Machine-learning estimates, not calculations

Compound & Functional & Remark & Work of separation W$_{sep}$ [J m⁻²] \\
\hline
YSi(001)/Cu$_{3}$VS$_{4}$(110) interface & ML-estimated r2SCAN+rVV10 & this method failed a lab check: work of separation & 1.59 \\
Ti$_{3}$AlC$_{2}$(0001)/AlAs(111)A interface & ML-estimated r2SCAN+rVV10 & this method failed a lab check: work of separation & 3.05 \\
P-43m Cu3TaTe4(100) on I-4 ZnAl2Te4(100) & ML-estimated r2SCAN+rVV10 & - & 0.42 \\
Zr(10$\bar{1}$0)/GdAlO$_{3}$(100) interface & ML-estimated r2SCAN+rVV10 & this method failed a lab check: work of separation & 2.44 \\
AuSn(0001)/NiSb$_{2}$(010) interface & ML-estimated r2SCAN+rVV10 & - & 1.54 \\
Pm-3m Sc3InN(110) on Fm-3m LiBr(110) & ML-estimated r2SCAN+rVV10 & this method failed a lab check: work of separation & 0.84 \\
Pm-3m TiRu(111) on I4/mmm In(101) & ML-estimated r2SCAN+rVV10 & - & 3.35 \\
Fd-3m MgCu2(100) on R3m NiS(02-21) & ML-estimated r2SCAN+rVV10 & - & 2.12 \\
Zn(0001) in contact with B-terminated YB$_{2}$(0001) (aluminium diboride structure) & ML-estimated r2SCAN+rVV10 & this method has passed no lab check, and failed one on pairs that react & 2.75 \\
Cu$_{3}$Ge(100)/Pd$_{4}$Se(100) interface & ML-estimated r2SCAN+rVV10 & - & 3.19 \\
Cu$_{6}$Sn$_{5}$(110)/Mn$_{2}$Au(103) interface & ML-estimated r2SCAN+rVV10 & - & 2.11 \\
P6/mmm NbB2(11-20) on Pnnm NiSb2(010) & ML-estimated r2SCAN+rVV10 & - & 1.65 \\
Sc$_{5}$Ge$_{3}$(10$\bar{1}$0)/Hf(10$\bar{1}$1) interface & ML-estimated r2SCAN+rVV10 & - & 3.18 \\
P4/mmm BaNb4O6(001) on P6/mmm YGa2(10-11) & ML-estimated r2SCAN+rVV10 & - & 1.5 \\
Cu(111)/Li(100) interface & ML-estimated r2SCAN+rVV10 & - & 1.97 \\
V$_{3}$B$_{4}$(001)/In(110) interface & ML-estimated r2SCAN+rVV10 & - & 3.15 \\